Sb2Te2S in #166, F-for-Te substitution (F_{Te}), at the chemical potential limit most favorable to the defect by ML-r2SCAN+rVV10 with HSE06 band edges (remark: further charges may be stable) => energy of defect formation with the Fermi level at the gap centre 1.0 eV